Estimates, from a fitted model

# ML-estimated bandgap [electronvolts]
Nd$_4$Si$_{0.12}$Ge$_{2.88}$S$_{12}$ | 2.62
Al0.64Tl0.0325In0.0975Ga0.23N | 3.97
S$_{0.02}$Se$_{0.98}$O$_2$ | 4.34
K2PdBr0.91Cl3.09 | 1.78
GdGa$_3$O$_{0.36}$S$_{5.64}$ | 2.97
CaSr$_2$N$_2$ | 1.82
Cd0.9Cu0.1O | 2.23
tetragonal Rb$_{1.48}$Mg$_{0.6}$Ti$_{7.4}$O$_{16}$ (I4/m, no. 87) | 3.18